Sm2MgSe4 (#227), neutral magnesium-site vacancy (VMg), Mg-rich | ML-r²SCAN+rVV10 | E_form 5.34 eV
LiTlCd2Te4 (I-42m), neutral Tl vacancy, Tl-rich | ML-r²SCAN+rVV10 | E_form 2.77 eV